Values estimated by a neural network (not first-principles results)

Calculations on β-In0.25Ga1.75O3/β-Al1.5Ga0.5O3 on β-Ga2O3(010) with an ML model of a dielectric-dependent hybrid with spin–orbit coupling (remark: this method failed a lab check) yield a hole barrier from the first layer into the second of 0.09 eV. Calculations on the PbSnO3/KTaO3 heterojunction, strained to SrHf0.75Ti0.25O3 (001) with an ML model of a dielectric-dependent hybrid with spin–orbit coupling (remark: this method failed a lab check) yield a hole barrier from the first layer into the second of 0.49 eV. Calculations on the Sr0.5Ca0.5SnO3/Sr0.5Ca0.5Hf0.75Sn0.25O3 heterojunction, strained to CaTiO3 (001) with an ML model of a dielectric-dependent hybrid with spin–orbit coupling (remark: this method failed a lab check) yield a hole barrier from the first layer into the second of -0.22 eV. Calculations on the β-Al0.5In0.25Ga1.25O3/β-(Al0.75In0.25)2O3 heterojunction, strained to β-In0.25Ga1.75O3 (010) with an ML model of a dielectric-dependent hybrid with spin–orbit coupling (remark: this method failed a lab check) yield a hole barrier from the first layer into the second of 0.34 eV. With an ML model of a dielectric-dependent hybrid with spin–orbit coupling, we obtain for the Ca0.5Pb0.5Zr0.75Ti0.25O3/SrSnO3 heterojunction, strained to SrZrO3 (001) (remark: this method failed a lab check) a hole barrier from the first layer into the second of 1.60 eV. Calculations on the BaSnO3/SrHfO3 heterojunction, strained to SrHfSe3 (001) with an ML model of a dielectric-dependent hybrid with spin–orbit coupling (remark: this method failed a lab check) yield a hole barrier from the first layer into the second of -0.19 eV. Calculations on PbZr0.25Hf0.75O3/SrSnO3 on Ba0.5Sr0.5TiO3(001) with an ML model of a dielectric-dependent hybrid with spin–orbit coupling (remark: this method failed a lab check) yield a hole barrier from the first layer into the second of 1.50 eV. Calculations on La0.5Y0.5ScO3/SrTiO3 on La0.5Y0.5Ga0.25Sc0.75O3(001) with an ML model of a dielectric-dependent hybrid with spin–orbit coupling (remark: this method failed a lab check) yield a hole barrier from the first layer into the second of -0.32 eV. Calculations on the β-(Al0.625Ga0.375)2O3/β-Al0.75In0.5Ga0.75O3 heterojunction, strained to β-Al0.75In0.25GaO3 (010) with an ML model of a dielectric-dependent hybrid with spin–orbit coupling (remark: this method failed a lab check) yield a hole barrier from the first layer into the second of -0.12 eV. Calculations on the NaSbO3/Ba0.5Ca0.5HfO3 heterojunction, strained to PrScO3 (001) with an ML model of a dielectric-dependent hybrid with spin–orbit coupling (remark: this method failed a lab check) yield a hole barrier from the first layer into the second of -0.13 eV. With an ML model of a dielectric-dependent hybrid with spin–orbit coupling, we obtain for the β-AlGaO3/β-Al0.75In0.25GaO3 heterojunction, strained to β-Al0.75Ga1.25O3 (010) (remark: this method failed a lab check) a hole barrier from the first layer into the second of -0.05 eV. Calculations on the Sr0.5Ca0.5SnO3/LaGa0.5In0.5O3 heterojunction, strained to La0.5Y0.5Ga0.5Sc0.5O3 (001) with an ML model of a dielectric-dependent hybrid with spin–orbit coupling (remark: this method failed a lab check) yield a hole barrier from the first layer into the second of -0.76 eV. With an ML model of a dielectric-dependent hybrid with spin–orbit coupling, we obtain for the Ba0.5Pb0.5TiO3/PbHf0.5Ge0.5O3 heterojunction, strained to NdScO3 (001) (remark: this method failed a lab check) a hole barrier from the first layer into the second of 0.01 eV. Calculations on the La0.5Bi0.5Ga0.75Sc0.25O3/CaSnO3 heterojunction, strained to SrZrO3 (001) with an ML model of a dielectric-dependent hybrid with spin–orbit coupling (remark: this method failed a lab check) yield a hole barrier from the first layer into the second of 1.21 eV. Calculations on the KNbO3/NaTaTe3 heterojunction, strained to LaGa0.25Sc0.75O3 (001) with an ML model of a dielectric-dependent hybrid with spin–orbit coupling (remark: this method failed a lab check) yield a hole barrier from the first layer into the second of -0.23 eV. With an ML model of a dielectric-dependent hybrid with spin–orbit coupling, we obtain for the β-AlGaO3/β-Al0.5In0.25Ga1.25O3 heterojunction, strained to β-Ga2O3 (001) (remark: this method failed a lab check) a hole barrier from the first layer into the second of -0.16 eV.